CdS₂O₃·2H₂O (space group P2₁/c, no. 14), vacancy-mediated oxygen self-diffusion, ion charge: -2, path: the easiest / ML-HSE06 on a learned potential's paths / migration barrier: 0.64 eV
Mg14ZnCrO16 (space group Pmmm) / ML-r2SCAN+U / me*: 1.46 m0
bilayer of GaVO₄ / ML-r2SCAN+rVV10 (remark: this method failed a lab check) / work of separation W_sep: 0.421 J/m2
Na-Pm-Sn compound Na₂PmSn (space group Cmcm, no. 63), (011) facet / ML-r2SCAN+rVV10 / specific surface energy: 0.58 J/m2
C₄F₆O₄ (space group P2₁/c, no. 14) / ML-DFT-HSE06 / predicted band gap: 7.52 eV
DyCo4B4 (space group P42/nmc) / ML-DFT-r2SCAN / ωp: 2.18 eV
niobium trisulfide (space group P1̄, no. 2), N_S defect / ML-DFT-HSE06 (remark: further charges may be stable) / ε(+/0) − Ev: 0.43 eV
amorphous Al0.5Si0.5N1.17 on 4H-SiC / ML-r2SCAN with hybrid band edges (remark: a learned potential made the glass; this method failed a lab check) / conduction-band offset ΔEc (Al₀.₅Si₀.₅N₁.₁₇ minus 4H-SiC): 0.90 eV
TlTaS3 (space group Pnma), Pb on Tl's site, in the growth that favours it most / ML-r2SCAN with HSE06 band edges (remark: further charges may be stable) / E_form (EF at midgap): -0.27 eV
lithium barium titanium oxide (Li₂BaTiO₄) (space group P6₃cm, no. 185), temp. 300 K / ML-DFT-r2SCAN / monoisotopic lattice thermal conductivity: 2.03 W/m·K
K-Na-Sc-Bi compound K₂NaScBi₂ (space group Ibam, no. 72) / ML-DFT-r2SCAN / modulus of rigidity (G): 10.2 GPa
bilayer of GeH / ML-r2SCAN+rVV10 (remark: this method failed a lab check) / work of separation W_sep: 0.219 J/m2
MnRh3 (space group Pm-3m) / ML-DFT-r2SCAN / average linear thermal expansion coefficient at 300 K: 10.6 10⁻⁶/K
melt-quenched amorphous Si₀.₅₉Ba₀.₁₆Zr₀.₁₅Al₀.₁O₁.₇₉ / ML-DFT-r2SCAN (remark: a learned potential made the glass) / εs: 7.9
Mg5Ni6As (space group Immm) / ML-DFT-r2SCAN / modulus of rigidity (G): 44.7 GPa
Sb(0001) [R3̄m] contact on LiO(101̄0) [P6₃/mmc], lattice match 3 / ML-r2SCAN+rVV10 with HSE06 band edges (remark: this method failed a lab check) / n-type Schottky barrier height: 3.08 eV
Mg-Pd-Ga compound Mg₂PdGa₂ (space group C2/m, no. 12), (110) facet / ML-DFT-r2SCAN / WF: 3.75 eV
Sr₂Bi₂O₂Se₃ (space group C2/m, no. 12), Cl_O defect, at the defect's most favorable μ limit / ML-r2SCAN with HSE06 band edges (remark: further charges may be stable) / E_form (EF at midgap): 1.59 eV
Ba-Pd-Au-Al compound Ba₂PdAu₃Al₄ (space group P4̄m2, no. 115) / ML-DFT-r2SCAN / ωp: 4.16 eV
Bi(0001)–Sr-terminated SrHfO₃(101) interface / ML-r2SCAN+rVV10 with HSE06 band edges / n-type Schottky barrier height: 3.53 eV
junction between In₀.₁₈₇₅Al₀.₀₆₂₅Ga₀.₇₅Sb and AlSb grown on ZnTe(110) / ML-HSE06+SOC (remark: this method failed a lab check) / conduction band offset Ec(AlSb) − Ec(In₀.₁₈₇₅Al₀.₀₆₂₅Ga₀.₇₅Sb): 0.31 eV
Zn2Ta2O7 (space group P-1) / ML-DFT-r2SCAN / formation energy: -2.55 eV per atom
amorphous As51Pb49 oxide / ML-DFT-r2SCAN (remark: a learned potential made the glass) / εs: 15.9
alpha-germanium nitride, Pd_N defect / ML-DFT-HSE06 (remark: further charges may be stable) / ε(0/−) − Ev: 2.52 eV
vanadium zinc iron oxide (V₂Zn₅Fe₂O₁₁) (space group C2/m, no. 12), neutral Vac_Fe defect, Fe-rich growth conditions / ML-DFT-r2SCAN / defect formation energy: 1.27 eV
single-layer h-BN contacted by ZrSiS / ML-r2SCAN+rVV10 with HSE06 band edges (remark: this method failed a lab check) / n-type Schottky barrier height: 3.70 eV
amorphous SiO₂/HfO₂ stack with an oxide layer whose cations are 50% gadolinium and 50% thorium / ML-DFT-r2SCAN (remark: a learned potential made the glass; this method failed a lab check; the HfO2 is largely crystalline) / Vth shift: -0.404 V
niobium silicide (Nb₂Si) (space group P3̄1m, no. 162) / ML-DFT-r2SCAN / average linear thermal expansion coefficient at 300 K: 6.1 10⁻⁶/K
boron phosphide (space group F4̄3m, no. 216), Pᵢ defect / ML-r2SCAN with HSE06 band edges (remark: further charges may be stable) / ε(+/0) − Ev: 0.67 eV
hafnium titanate (space group I4₁/a, no. 88), temp. 300 K / ML-DFT-r2SCAN / monoisotopic lattice thermal conductivity: 5.1 W/m·K
K₂Te₃Pd₂S₄ (space group Cmcm, no. 63) / ML-r2SCAN+rVV10 / hole eff. mass: 0.86 m0
lanthanum yttrium zirconium oxide (LaYZr₂O₇) (space group Imma, no. 74) / ML-DFT-HSE06 (remark: without LO-TO splitting) / highest-frequency Γ mode without LO–TO splitting: 784 1/cm